# Estimates from a network trained on simulations for possibly hypothetical materials (not simulated directly)

We ran ML-r2SCAN+rVV10 on Cu3Au(111) on Ta2B(101) (CuAl2 structure) (remark: this method failed a lab check) and found that its interfacial work of adhesion (bounded above by 2γ of the metal) is 3.3 J/m^2.